These calculated values have been blurred a little, so none is exact

BAs (F-43m), interstitial cobalt diffusion, zinc-blende, charge 0, unpaired electrons: 1 | approximate r2SCAN | long-range migration barrier (in all three dimensions): 1.55 eV
hexagonal BN, interstitial H with the C-on-N substitution as its nearest neighbour | approximate HSE06 (remark: C_N–H_i(-2) is lower with its parts further apart) | binding energy (positive if they attract) (C_N(-1) + H_i(-1) → C_N–H_i(-2)): -0.18 eV
4H-SiC (P63mc), nearest-neighbor pair of S on the C site and N at a C site | approximate HSE06 | binding energy evaluated at the conduction band's bottom: 0.79 eV
cubic GaAs, Te occupying one As site adjacent to one Se atom in place of a host As atom | approximate HSE06 | binding energy (attraction positive) for Se_As(+1) + Te_As(+1) → Se_As–Te_As(+2): -0.17 eV